Estimated by a model fitted to DFT

When Ga in interstitial configuration in the +1 charge state in ZnSe (zinc-blende) is calculated with ML-estimated r2SCAN, the energy barrier for diffusion (excluding formation) is 0.94 eV. When the 0 state of interstitial Sb in HfSiO4 [I41/amd] (zircon-type) is calculated with ML-HSE06, the energy barrier for diffusion (excluding formation) is 0.48 eV. When the +1 state of Ni interstitial in SrTiO3 [I4/mcm] (tetragonal) is calculated with ML-predicted r2SCAN, the activation energy for migration is 1.66 eV. We ran ML-r2SCAN on W on the Al site paired with a Al vacancy [0] in θ-Al2O3 and found that its kinetic barrier to long-range diffusion is 3 eV. When interstitial C [-2] in ZnO [P63mc] (wurtzite) is calculated with ML-predicted r2SCAN, the kinetic barrier to long-range diffusion is 1.41 eV. When O(i) [+2] in SiC [P63mc] (4H) is calculated with surrogate r2SCAN, the migration energy is 2.87 eV. When interstitially diffusing Sb carrying total charge +3 in MoS2 (bulk 2H) is calculated with ML-predicted r2SCAN, the activation energy for migration is 1.4 eV. We ran ML-HSE06 on the +2 state of Ru on interstitial sites in zinc-blende ZnTe and found that its diffusion barrier is 1.13 eV. We ran estimated HSE06 on interstitial carbon diffusion in Si2N2O [Cmc21] (orthorhombic, charge +4) and found that its kinetic barrier to long-range diffusion is 1.88 eV. We ran surrogate r2SCAN on the Lu_Mg-V_Mg pair with charge -1 in MgO (rock-salt) and found that its long-range migration barrier is 3.02 eV. When the -1 state of the Ga interstitial in HfZrO4 (ordered ferroelectric) is calculated with ML-r2SCAN, the diffusion barrier is 1.04 eV. We ran surrogate HSE06 on Mn substituting C and migrating via a C vacancy, q = -1 in C [Fd-3m] (diamond-cubic) and found that its migration barrier is 7.45 eV.